Machine-learning estimates, not calculations

Task: estimate the ML-r2SCAN+rVV10 result for Ni2Si (101)/Ir3Si4 (100).
Answer: work of separation 3.6 J m-2

Q: What does ML-r2SCAN+rVV10 give for Nb3Sn (111)/Ti2O3 (0001)?
A: The work of separation is 2.6 J m-2.

Q: What does ML-r2SCAN+rVV10 give for BaF2 (111)/Li3P (10-10)?
A: The work of separation is 0.7 J m-2.

Task: estimate the ML-r2SCAN+rVV10 result for ZrN (100)/RbCaF3 (110) (remark: this method failed a lab check: work of separation).
Answer: work of separation 0.9 J m-2